Estimated by a model fitted to DFT

Calculations on Fm-3m Co(110) on I4/mcm Nb5Si3(110) with ML-estimated r²SCAN+rVV10 yield an ideal work of separation of 4.31 J/m². Calculations on Ra(110)/WSe$_{2}$(0001) with ML-estimated r²SCAN+rVV10 (remark: this method failed a lab check: work of separation) yield an ideal work of separation of 0.74 J/m². With ML-estimated r²SCAN+rVV10, we obtain for Ti$_{3}$AlC$_{2}$(0001)/TaC(100) an ideal work of separation of 3.75 J/m². Calculations on Rh$_{2}$S$_{3}$(100)/ZnSe$_{2}$(100) with ML-estimated r²SCAN+rVV10 yield an ideal work of separation of 1.07 J/m². With ML-estimated r²SCAN+rVV10, we obtain for P4/nmm ZrS(001) on P2/c MgWO4(110) (remark: this method failed a lab check: work of separation) an ideal work of separation of 0.64 J/m². With ML-estimated r²SCAN+rVV10, we obtain for Nb$_{3}$Se$_{4}$(10$\bar{1}$0)/trigonal La$_{2}$O$_{3}$(0001) (remark: this method failed a lab check: work of separation) an ideal work of separation of 1.16 J/m². Calculations on Pb(100)/SiO$_{2}$(001) [P4$_{3}$2$_{1}$2] with ML-estimated r²SCAN+rVV10 (remark: this method failed a lab check: work of separation) yield an ideal work of separation of 1.28 J/m². With ML-estimated r²SCAN+rVV10, we obtain for Fm-3m LaH2(111) on Fm-3m VN(100) an ideal work of separation of 1.7 J/m².